ML-DFT-r2SCAN predicts that AgMg₃Ba₂O₂F₁₁ (space group R3̄) has an estimated band-gap deformation potential dE_g/d ln V of -0.6 eV.

ML-r2SCAN+rVV10 gives CaGe₂F₆ (space group C2/c) an estimated band-gap deformation potential dE_g/d ln V of 1.5 eV.

ML-DFT-r2SCAN gives BaLaO₅As (space group P1̄) an estimated band-gap deformation potential dE_g/d ln V of -0.8 eV.

ML-r2SCAN+rVV10 predicts that WRb₃Cl₇ (space group P1) has an estimated band-gap deformation potential dE_g/d ln V of 0.7 eV.

ML-r2SCAN+U gives Ni₆SrO₁₂ (space group P1̄) an estimated band-gap deformation potential dE_g/d ln V of 0.8 eV.

ML-r2SCAN+rVV10 predicts that GaCsSe₃ (space group R3̄) has an estimated band-gap deformation potential dE_g/d ln V of 0.1 eV.

ML-DFT-r2SCAN gives LaScN2 (space group R-3m) an estimated band-gap deformation potential dE_g/d ln V of 2.8 eV.

ML-DFT-r2SCAN predicts that Ti₂ZrZn₃N₆ (space group P2₁3) has an estimated band-gap deformation potential dE_g/d ln V of -0.4 eV.

ML-r2SCAN+U gives CaV₂O₁₀P₂ (space group Fdd2) an estimated band-gap deformation potential dE_g/d ln V of 2.1 eV.

ML-r2SCAN+U predicts that CaAlCeO4 (space group Imma) has an estimated band-gap deformation potential dE_g/d ln V of 3.4 eV.

ML-r2SCAN+U predicts that AuMnF₆ (space group R3̄) has an estimated band-gap deformation potential dE_g/d ln V of 0.2 eV.

ML-DFT-r2SCAN gives Li2Ga7Te4H8Pd2 (space group P-1) an estimated band-gap deformation potential dE_g/d ln V of 0.7 eV.

ML-DFT-r2SCAN gives Ga₂RaGeO₆ (space group C2/c) an estimated band-gap deformation potential dE_g/d ln V of -1.4 eV.

ML-DFT-r2SCAN predicts that Y₂Si₃Bi₄O₁₅ (space group C2) has an estimated band-gap deformation potential dE_g/d ln V of -0.1 eV.

ML-r2SCAN+U gives NiCe₁₄Cs₁₀Cl₅₄ (space group C2/c) an estimated band-gap deformation potential dE_g/d ln V of 0.2 eV.

ML-r2SCAN+rVV10 gives LaSb₃S₆ (space group P2₁/m) an estimated band-gap deformation potential dE_g/d ln V of 1.1 eV.

ML-DFT-r2SCAN predicts that AuPd₆Ga₃Zn₂F₂₄ (space group R3m) has an estimated band-gap deformation potential dE_g/d ln V of -0.1 eV.

ML-r2SCAN+rVV10 predicts that C15H10NaN5O4 (space group P21) has an estimated band-gap deformation potential dE_g/d ln V of 1.3 eV.

ML-r2SCAN+U gives Mg2MnZnRuW3O14 (space group P-1) an estimated band-gap deformation potential dE_g/d ln V of 1.8 eV.

ML-r2SCAN+U predicts that SrSiO₄ (space group P2/c) has an estimated band-gap deformation potential dE_g/d ln V of -1.8 eV.

ML-r2SCAN+U gives WSnF₆ (space group R3̄) an estimated band-gap deformation potential dE_g/d ln V of 0.6 eV.

ML-DFT-r2SCAN predicts that MgCu₂W₂O₆Cl₂ (space group P2₁) has an estimated band-gap deformation potential dE_g/d ln V of 0.4 eV.

ML-DFT-r2SCAN predicts that AlLuZnS₄ (space group I4̄) has an estimated band-gap deformation potential dE_g/d ln V of 1.4 eV.

ML-r2SCAN+rVV10 gives BaCa5GeTe3S4 (space group I-4m2) an estimated band-gap deformation potential dE_g/d ln V of 2.8 eV.